Zr6GaSn2 (P-62m) by ML-r2SCAN meta-GGA -> Drude plasma energy ħΩ_p 2.88 eV